{"compound": "Ir(111)/GaPO4(01−12) stack", "method": "ML-r²SCAN+rVV10", "remark": "this method failed a lab check", "interface separation energy [J/m²]": 1.07}